orthorhombic NiCo2O6 (space group Cmce) | ML-r²SCAN+U | E_form -0.81 eV atom⁻¹
Ag3Sn/GaP (100) metal-semiconductor junction | ML-r²SCAN with HSE06 band edges (remark: this method failed a lab check) | Schottky barrier Φ_n 1.39 eV
Be2Al4Cu4Ge3S16 (space group P63/mmc) | ML-r²SCAN+rVV10 (remark: without LO-TO splitting) | top zone-centre optical mode 586 cm-1
monoclinic Ag2ZnGeS4 (space group Pc), neutral point defect Vac(S), S-rich | ML-DFT (r2SCAN) | defect formation energy 1.94 eV
Hf (0001) on top of BaWO4 (001) | ML-r²SCAN+rVV10 with HSE06 band edges | Schottky barrier Φ_n 1.36 eV
In0.3125Ga0.6875As0.4375Sb0.5625/In0.0625Al0.3125Ga0.625As on a (001) GaSb substrate | ML-HSE06+SOC (remark: this method failed a lab check) | band offset CBM(In0.0625Al0.3125Ga0.625As) − CBM(In0.3125Ga0.6875As0.4375Sb0.5625) 0.05 eV
a-HfO2 covered by largely disordered Ca3Ni, with 2 O/nm² at the interface | ML-DFT (r2SCAN) (remark: a learned potential made the glass; this method failed a lab check) | WF_eff 3.35 eV
cubic CrZrTc2 (space group Fm-3m) | ML-DFT (r2SCAN) | estimated bandgap 0.00 eV
cubic Zr2AgSb10Pt6 (space group F-43m) | ML-r²SCAN+rVV10 | estimated bandgap 0.00 eV
orthorhombic LuSe3(010) surface (space group Cmcm) | ML-r²SCAN+rVV10 | work function Φ 5.31 eV
monoclinic Ni5Al6 (space group C2/m) | ML-DFT (r2SCAN) | plasma energy 4.69 eV
triclinic SrFe2O(BO3)2 (space group P-1) | ML-hybrid DFT (HSE06) | high-frequency dielectric constant 3.02
monoclinic BaAl2GeO6 (space group C2/c) | ML-DFT (r2SCAN) | hole effective mass 3.5 m_0
tetragonal Mg9Al3Ni8Sn4 (space group P4/mmm) | ML-DFT (r2SCAN) | estimated bandgap 0.00 eV
Rb2CdSiTe4 (space group I-42m) | ML-r²SCAN+rVV10 | E_form -0.74 eV atom⁻¹
MgCu4Zn3 (space group P4/mmm), (103) surface | ML-DFT (r2SCAN) | work function Φ 4.31 eV
monolayer PbI2 supported on Re (0001) | ML-r²SCAN+rVV10 with HSE06 band edges (remark: this method failed a lab check) | Schottky barrier Φ_n -0.09 eV
orthorhombic LaGd4Y3O8Se2F4 (space group Amm2) | ML-hybrid DFT (HSE06) | estimated bandgap 3.29 eV
monoclinic K4Re2O9 (space group P21) | ML-r²SCAN0 | high-frequency dielectric constant 2.51
cubic Ti3Hg (space group Pm-3m), titanium vacancy hopping, path: the easiest | ML-r²SCAN on a learned potential's paths | migration barrier 0.78 eV
monoclinic Mn3SbTe2 (space group Cm) | ML-DFT (r2SCAN) | shear modulus μ 15.4 GPa
tetragonal SrIrAl5 (space group P4/mmm) | ML-DFT (r2SCAN) | shear modulus μ 60 GPa
Mn in hcp Co at 600 K | ML-DFT (r2SCAN) | intergranular segregation free energy -0.22 eV
tetragonal Hf3Sc(201) surface (space group P42/n) | ML-r²SCAN+rVV10 | γ_surf 2.03 J m-2
monoclinic Lu2SO5 (space group P21/c) | ML-DFT (r2SCAN) | conduction-band effective mass 2.11 m_0
orthorhombic SrTh2B2O8 (space group Pnma) | ML-DFT (r2SCAN) | static k value 18.1
Ge/Si0.5Ge0.375Sn0.125 on Ge(110) | ML-HSE06+SOC (remark: this method failed a lab check) | band offset CBM(Si0.5Ge0.375Sn0.125) − CBM(Ge) -0.13 eV
orthorhombic CeTe3 (cerium tritelluride) (space group Cmcm), tellurium–cerium anti-site defect pair, charge: 0 | ML-r²SCAN+rVV10 | total energy change on exchanging the positions of two nearby atoms 2.82 eV
rhombohedral Sr2CuO2Br (space group R-3m), point defect H(i) | ML-hybrid DFT (HSE06) (remark: further charges may be stable) | (-1/0) acceptor level above the valence band 2.75 eV
Pm-3m TiIr3(110) on P63/mmc Al5C3N(0001) | ML-r²SCAN+rVV10 with HSE06 band edges (remark: this method failed a lab check) | Schottky barrier Φ_n 0.83 eV
Ba2GaN (space group Cmcm), neutral N vacancy, N-rich | ML-DFT (r2SCAN) | defect formation energy 0.96 eV
Fe13Al3 (space group Pm-3m) | ML-DFT (r2SCAN) | shear modulus μ 58 GPa